Estimates, from a fitted model

# ML-estimated CTE [10⁻⁶ K⁻¹]; ML-estimated hardness [GPa]; ML-estimated room-temperature thermal conductivity [W/(m K)]; ML-estimated Debye temperature [K]
Na$_{3}$Li$_{2}$ReO$_{6}$: 25.1 3.64 2.24 429
MgN2O6: 25.7 1.11 3.21 355
Sr$_{3}$FeNb$_{2}$O$_{9}$: 8.9 8.3 1.81 458
Ti$_{3}$Si$_{0.48}$Ge$_{0.52}$C$_{2}$: 9.3 3.54 31.0 730
BaCd$_{2}$ (#191): 21.2 1.38 10.6 155
Cu$_{5}$PtN$_{4}$: 11.2 3.56 6.8 298
YHS$_{2}$: 11.8 2.48 3.54 278
I$_{0.6}$Rh$_{0.4}$: 20.4 1.92 4.71 154
B$_{4}$O: 5.7 32.9 70 1298
Mn1.44Rh0.56: 13.1 4.71 16.5 401
Ni$_{0.01}$Fe$_{0.99}$Si$_{2.33}$: 9.1 11.0 10.7 723
Nd$_{0.97}$Y$_{0.03}$: 13.2 0.431 10.4 163
Hf$_{2}$Ag$_{3}$Sb$_{3}$F$_{26}$: 20.7 1.90 0.82 212
SrGe5: 15.4 2.97 6.1 274
B$_{2}$Ta$_{0.2}$Nb$_{0.8}$: 7.2 24.6 75 782
InAg$_{2}$C: 15.2 2.73 18.6 214